Crystal	Functional	Interface dipole barrier [eV]
monoclinic Y₂MoO₆(110)/tetragonal Ba₄As₂O(101) interface	ML-r²SCAN+rVV10	2.13
body-centered cubic Mo(110)/hexagonal MoTe₂(0001) interface	ML-r²SCAN+rVV10	0.36
cubic AlP(110)/monoclinic As₂Te₃(100) interface	ML-r²SCAN+rVV10	0.57
Pbcn CaB2O4(001) on C2/c Y2SiO5(10-1)	ML-r²SCAN+rVV10	-0.73
cubic Ar(100)/orthorhombic Ag₂BaSnS₄(010) interface	ML-r²SCAN+rVV10	-0.21
Fd-3m LaNi2(100) on R-3c LaAlO3(0001)	ML-r²SCAN+rVV10	0.08
cubic NiAl(111)/tetragonal CuGaSe₂(101) interface	ML-r²SCAN+rVV10	-0.32
D019 Ti₃Al(0001)/rhombohedral Ba₃As₂O₈(0001) interface	ML-r²SCAN+rVV10	4.05
Cu3Au-type HfIr₃(100)/rhombohedral RbHoSe₂(11-20) interface	ML-r²SCAN+rVV10	1.98
Fm-3m MgO(100) on Cmcm Ca3VN3(010)	ML-r²SCAN+rVV10	0.53
4H SiC(10-10) on Pmn21 Cu3PSe4(010)	ML-r²SCAN+rVV10	-0.07
R-3c Ni3C(01-12) on P4/nmm LiOH(001)	ML-r²SCAN+rVV10	2.99
F-43m AlSb(110) on Fd-3m Ge(110)	ML-r²SCAN+rVV10	-0.39
cubic Nb₃Ge(100)/orthorhombic Sb₂S₃(100) interface	ML-r²SCAN+rVV10	-1.10
rhombohedral CdCl₂(0001)/tetragonal CuGaS₂(101) interface	ML-r²SCAN+rVV10	-0.15
rhombohedral Bi₂Te₂S(0001)/tetragonal Ga₂AsP(112) [zincblende (110)] interface	ML-r²SCAN+rVV10	-0.29